# Properties predicted by machine learning for possibly hypothetical materials (not simulated directly)

CoIn3O6 (R3)
functional: ML-r²SCAN+U
strongest IR peak position: 467 cm-1

TiRu2(PO4)2 (P-1)
functional: ML-r²SCAN+U and HSE06
strongest IR peak position: 1005 cm-1